# Predictions of a model fitted to DFT for real and hypothetical materials (not simulated directly)

Crystal; Symmetry; Functional; Linear-in-k valence-band spin-splitting parameter [eV Å]
Cs₆MgCl₈; Fm-3m; ML-r2SCAN + SOC; 0.0000
ZnGaAlSiN₄; Pc; ML-r2SCAN + SOC; 0.0689
Nd₂Al₂SnGeS₆; P2₁; ML-r2SCAN + SOC; 0.1377
CaAuO₂; Immm; ML-r2SCAN + SOC; 0.0000